Approximate values from a learned model for materials that may not exist (not first-principles results):

Crystal & Symmetry & Case & Functional & Remark & Result \\
\hline
amorphous Al64Si36 oxynitride with 33% N & - & - & ML-r2SCAN meta-GGA & a learned potential made the glass & predicted band gap E_g including band-tail states 3.35 eV \\
cubic SnRuMg3 & Pm-3m & - & ML-r2SCAN meta-GGA & - & bulk elastic modulus 81 GPa \\
LaYTa6N12 & Pmc21 & - & ML-r2SCAN meta-GGA & without LO-TO splitting & ω_max(Γ) 873 cm⁻¹ \\
LuBaO3 & P21/c & - & ML-r²SCAN+U & - & mean linear CTE at 300 K 10.1 ppm/°C \\
a-Al–Si–Y–O–N (17.9 at.% Al, 14.2 at.% Si, 8.5 at.% Y, 41.5 at.% O and 17.8 at.% N) & - & - & ML-r²SCAN with HSE06's shift & a learned potential made the glass; this method failed a lab check & predicted band gap energy by the Tauc method 4.88 eV \\
single-layer PbI2/Pt(110) & - & - & ML-r²SCAN+rVV10 with HSE06 band edges & this method failed a lab check & n-type SBH 0.70 eV \\
rhombohedral Bi4In3Te4 & R-3m & - & ML-r²SCAN+rVV10 & - & predicted band gap 0.00 eV \\
Ge/a-LaTaO4 interface & - & - & ML-r²SCAN with hybrid band edges & a learned potential made the glass; this method failed a lab check & CBO (insulator relative to the semiconductor) 2.51 eV \\
Te2Ni4As3P & P-4m2 & - & ML-r2SCAN meta-GGA & - & formation energy -0.19 eV/atom \\
SrSn0.75Ti0.25O3/LaSc0.5In0.5O3 heterojunction, coherently strained to (001)-oriented YLuO3 & - & - & an ML model of a dielectric-dependent hybrid + spin-orbit coupling & this method failed a lab check & conduction band offset of the second layer with respect to the first layer 1.83 eV \\
monoclinic NiZr2O5 & C2/c & - & ML-HSE06 hybrid DFT & - & predicted band gap 4.67 eV \\
In0.375Al0.625As0.4375Sb0.5625/Al0.125Ga0.875Sb heterojunction, coherently strained to (001)-oriented Al0.9375Ga0.0625Sb & - & - & ML-HSE06 + spin-orbit coupling & this method failed a lab check & valence band offset of the first layer with respect to the second layer -0.41 eV \\
trigonal TbLaSeO6 & P-31c & - & ML-r²SCAN+rVV10 & 4f levels left out & predicted band gap 3.14 eV \\
In(101)/AgIn5Se8(001) contact & - & - & ML-r²SCAN+rVV10 with HSE06 band edges & this method failed a lab check & n-type SBH -0.25 eV \\
film of MoNi3 on GaN(0001) & - & - & ML-r2SCAN meta-GGA & - & interfacial energy 2.07 J/m2 \\
Zr5Al3C(10-10) on top of cubic LaAlO3(110) & - & - & ML-r²SCAN+rVV10 & this method failed a lab check & work of separation (WoS) 1.77 J/m2 \\
orthorhombic Ca4MgSi2N6 & Fddd & As_Si defect & ML-HSE06 hybrid DFT & further charges may be stable & (0/−1) thermodynamic transition level above the valence band edge 2.67 eV \\
crystalline Mo3AlN4 on a-ZrO2 & - & - & ML-r2SCAN meta-GGA & a learned potential made the glass; this method failed a lab check & eWF 3.73 eV \\
amorphous SiO2/HfO2 with a mixed-oxide dipole layer (50% Ba, 50% Te) & - & - & ML-r2SCAN meta-GGA & a learned potential made the glass; this method failed a lab check; the HfO2 is largely crystalline & gate threshold voltage shift -1.040 V \\
rhombohedral Ba3CaTeO6 & R-3c & interchange of one Ba atom and one Ca atom, charge: 0 & ML-r2SCAN meta-GGA & - & formation energy of a pair of neighbouring anti-site defects 1.70 eV \\
hexagonal Ba2La2Se & P-6m2 & - & ML-r2SCAN meta-GGA & - & G-modulus 9.6 GPa \\
tetragonal HfGeS4 & I41/a & Ge_Hf defect & ML-r²SCAN with HSE06 band edges & further charges may be stable & (0/−1) thermodynamic transition level above the valence band edge 1.57 eV \\
Hg in Ta at 850 K & - & - & ML-r2SCAN meta-GGA & - & GB segregation free energy -0.48 eV \\
monoclinic Sr3Se2S & Cc & (010) surface & ML-r²SCAN+rVV10 & - & ionisation energy 4.64 eV \\
orthorhombic CaNi4C & Cmcm & (010) surface & ML-r2SCAN meta-GGA & - & work function 3.59 eV \\
tetragonal La2ZrTiO7 & P41 & (112) surface & ML-r2SCAN meta-GGA & - & surface energy σ 1.14 J/m2 \\
rhombohedral CdGeO3 & R-3 & Li_Cd defect & ML-HSE06 hybrid DFT & further charges may be stable & (+1/0) thermodynamic transition level above the valence band edge 0.42 eV \\
hexagonal Nb & P63/mmc & dilute-limit Sb incorporation & ML-r2SCAN meta-GGA & - & solution energy relative to the elemental solute -1.08 eV \\
amorphous Zn74Ti26 oxide & - & - & ML-r2SCAN meta-GGA & a learned potential made the glass & zero-frequency dielectric constant 17.2 \\
hexagonal W5Au3 & P63/mcm & v_W^0 defect, W-rich & ML-r2SCAN meta-GGA & - & ΔE_f 1.18 eV \\
orthorhombic LiSr2CuAs2 & Pmmn & - & ML-HSE06 hybrid DFT & - & predicted band gap 1.08 eV \\
amorphous Ta79Si21 oxide & - & - & ML-r2SCAN meta-GGA & a learned potential made the glass & zero-frequency dielectric constant 14.1 \\